At the ML-r2SCAN+rVV10 with HSE06 band edges level, the Cu3Au-type HfIr3(110)/SrAgSb(0001) (P6_3/mmc) interface (remark: this method failed a lab check) shows an electron Schottky barrier of 0.60 eV.
At the ML-r2SCAN+rVV10 with HSE06 band edges level, the hexagonal HfB2(11-20)/α-GaGeTe(0001) interface (remark: this method failed a lab check) shows an electron Schottky barrier of 0.33 eV.
At the ML-r2SCAN+rVV10 with HSE06 band edges level, the tetragonal TaRu(110)/tetragonal WO3(001) interface (remark: this method failed a lab check) shows an electron Schottky barrier of -0.93 eV.
According to ML-r2SCAN+rVV10 with HSE06 band edges, the A15 Nb3Au(111)/hexagonal CdSe(11-20) interface (remark: this method failed a lab check) has an electron Schottky barrier of -0.16 eV.
At the ML-r2SCAN+rVV10 with HSE06 band edges level, the cubic LaZn(110)/cubic SrN2O6(100) interface (remark: this method failed a lab check) shows an electron Schottky barrier of 0.59 eV.
At the ML-r2SCAN+rVV10 with HSE06 band edges level, the orthorhombic Cu2SnTe3(010)/cubic perovskite SrMnO3(111) interface (remark: this method failed a lab check) shows an electron Schottky barrier of 0.31 eV.
According to ML-r2SCAN+rVV10 with HSE06 band edges, the TiAl3-type NbGa3(001)/trirutile MgSb2O6(101) interface (remark: this method failed a lab check) has an electron Schottky barrier of 0.00 eV.
According to ML-r2SCAN+rVV10 with HSE06 band edges, the β-Co(110)/orthorhombic Bi2SiO5(110) interface (remark: this method failed a lab check) has an electron Schottky barrier of 1.14 eV.
According to ML-r2SCAN+rVV10 with HSE06 band edges, Pnma Ir2Si(001) on P-3m1 CaMg2Bi2(10-11) (remark: this method failed a lab check) has an electron Schottky barrier of 0.74 eV.
At the ML-r2SCAN+rVV10 with HSE06 band edges level, the CaCu5-type ThIr5(0001)/rhombohedral MgCN2(11-20) interface, coincidence cell 2 (remark: this method failed a lab check) shows an electron Schottky barrier of 2.62 eV.
At the ML-r2SCAN+rVV10 with HSE06 band edges level, Pm-3m NiAl(110) on Cmcm Al2TiO5(011), fit 2 (remark: this method failed a lab check) shows an electron Schottky barrier of 0.78 eV.
At the ML-r2SCAN+rVV10 with HSE06 band edges level, the tetragonal TiAl3(001)/olivine-type BeAl2O4(100) interface (remark: this method failed a lab check) shows an electron Schottky barrier of 4.13 eV.
At the ML-r2SCAN+rVV10 with HSE06 band edges level, the cubic NiMnSb(111)/monoclinic Mg3P2O8(011) interface (remark: this method failed a lab check) shows an electron Schottky barrier of 2.35 eV.
According to ML-r2SCAN+rVV10 with HSE06 band edges, the cubic YB12(100)/cubic NaF(100) interface (remark: this method failed a lab check) has an electron Schottky barrier of 2.63 eV.
According to ML-r2SCAN+rVV10 with HSE06 band edges, the rutile-type IrO2(110)/cubic PbSe(111) interface (remark: this method failed a lab check) has an electron Schottky barrier of 0.15 eV.
At the ML-r2SCAN+rVV10 with HSE06 band edges level, the tetragonal PdHg(110)/rhombohedral CuAlO2(01-12) interface (remark: this method failed a lab check) shows an electron Schottky barrier of 1.64 eV.